Surrogate-model predictions

## α-Al₂O₃, C-for-O substitution neighboring an In-for-Al substitution
ML-predicted HSE06 results
binding energy (EF = Ev + Eg/2, positive = bound): 0.5 eV